Neural-network predictions for real and hypothetical materials (not simulated directly)

PbSiC2 in Pna21, (010) surface plane by ML-DFT-r2SCAN -> ionization potential 4.78 eV
Sr3Ge2B6O16 in P-1, (011) surface plane by ML-DFT-r2SCAN -> ionization potential 6.67 eV